Estimates, from a fitted model

For each compound: ML-estimated bandgap [electron-volts]; ML-estimated enthalpy of formation [eV atom⁻¹]; ML-estimated bulk modulus [GPa]
Sn₂SmInTe₅ 0.43, -0.68, 37.6
LiPt₀.₁₅Mg₀.₈₅P 1.6, -0.83, 55
CdBiHO3 2.7, -1.17, 53
YbNa₅Se₂O₈ 3.4, -2.03, 49.4
BaCuSBr 3.0, -1.64, 42.2
TiCu₃AgSe₄ 1.3, -0.54, 55
Ba₂Bi₂IrO₇ 0.56, -1.89, 91
P4/nmm TlOYSe2 1.2, -1.69, 50
Na₂Be₃SiAs₄ 1.6, -0.39, 51
In5NiTe10S 0.60, -0.35, 30.3
CuBr₂O₆ 2.8, -0.17, 23.2
CsI₀.₉₇Cl₀.₀₃ 6.0, -1.83, 12.6
Nb₂Fe₂O₇ 1.6, -2.40, 154
Rb₂HfCl₄Br₂ (Fm3̄m, no. 225) 4.4, -2.17, 14.9
Sr₂FeSn₂O₇ 2.3, -2.37, 126
Fe₂GeSe₄ 0.58, -0.38, 40.6
Gd4Al3I3O18 4.5, -2.59, 113
RbCd₄Al₅Te₁₂ 2.2, -0.63, 24.8
LiCd2Fe2Te3I5 1.7, -0.54, 19.8
RbCeHg₂Se₆Sn 1.7, -0.94, 25.6
B₀.₂₆₅In₀.₂₆₅Ga₀.₃₇Al₀.₁As 1.2, -0.23, 83
K₂Ce(AsS₄)₂ 2.0, -0.98, 20.0
Ba3La2(PS4)4 3.6, -1.43, 34.6
CuPtPS₂ 1.0, -0.50, 122
Ni₀.₉₉Nb₀.₀₁O 3.8, -1.27, 189
Cs₂NaYBiF₉ 5.1, -3.18, 38.1
Tl2ReI6 1.4, -0.38, 15.9
BaCoAs₂S₇ 1.8, -0.66, 28.4
BaAu₂Te₂ 1.3, -0.80, 37.7
LiBaAsS₄ 2.8, -1.19, 28.5
YS₂ 2.2, -2.00, 84
Ni0.05Pt0.95S 1.0, -0.42, 132